Estimates from a network trained on simulations for materials that may not exist (not simulated directly)

Compound & Symmetry & Method & Remark & Result \\
\hline
As$_3$Ga$_8$In$_4$P$_6$Sb$_3$ & Pmn2$_1$ & ML-HSE06 & - & predicted band gap E$_g$ 0.98 eV \\
amorphous Si95Ta5 oxynitride with 32% N & - & ML-r2SCAN & a learned potential made the glass & energy of formation (E$_{form}$) -2.20 eV per atom \\